# Surrogate-model predictions for possibly hypothetical materials (not calculations)

Si0.74Al0.26Ox glass was studied in ML-r2SCAN with HSE06's shift (remark: a learned potential made the glass; this method failed a lab check), where its estimated Tauc gap equals 6.8 eV.

Ti0.43Si0.38Sr0.19Ox glass was studied in ML-r2SCAN with HSE06's shift (remark: a learned potential made the glass; this method failed a lab check), where its estimated Tauc gap equals 4.5 eV.

Si0.74B0.15Ba0.11Ox glass was studied in ML-r2SCAN with HSE06's shift (remark: a learned potential made the glass; this method failed a lab check), where its estimated Tauc gap equals 6.8 eV.

Ca0.53Si0.47Ox glass was studied in ML-r2SCAN with HSE06's shift (remark: a learned potential made the glass; this method failed a lab check), where its estimated Tauc gap equals 6.1 eV.

Within ML-r2SCAN with HSE06's shift, Te0.36Se0.35W0.25Ta0.04 glass (remark: a learned potential made the glass; this method failed a lab check) is found to have an estimated Tauc gap of 1.4 eV.

Within ML-r2SCAN with HSE06's shift, yttrium silicon aluminum oxynitride glass (Y0.48Si0.44Al0.08O1.428N0.195) (remark: a learned potential made the glass; this method failed a lab check) is found to have an estimated Tauc gap of 5.2 eV.

silicon strontium oxynitride glass (Si0.9Sr0.1O1.681N0.146) was studied in ML-r2SCAN with HSE06's shift (remark: a learned potential made the glass; this method failed a lab check), where its estimated Tauc gap equals 6.3 eV.

hafnium aluminum strontium oxynitride glass (Hf0.76Al0.15Sr0.09O1.138N0.465) was studied in ML-r2SCAN with HSE06's shift (remark: a learned potential made the glass; this method failed a lab check), where its estimated Tauc gap equals 3.8 eV.

Within ML-r2SCAN with HSE06's shift, amorphous Ge29Sb20As19Se32 (remark: a learned potential made the glass; this method failed a lab check) is found to have an estimated Tauc gap of 0.6 eV.

Y0.42Zr0.28Hf0.18Al0.12Ox glass was studied in ML-r2SCAN with HSE06's shift (remark: a learned potential made the glass; this method failed a lab check), where its estimated Tauc gap equals 5.4 eV.

AlYOx glass (Al:Y = 51:49) was studied in ML-r2SCAN with HSE06's shift (remark: a learned potential made the glass; this method failed a lab check), where its estimated Tauc gap equals 5.7 eV.

Within ML-r2SCAN with HSE06's shift, Al0.47Zn0.36W0.17Ox glass (remark: a learned potential made the glass; this method failed a lab check) is found to have an estimated Tauc gap of 4.3 eV.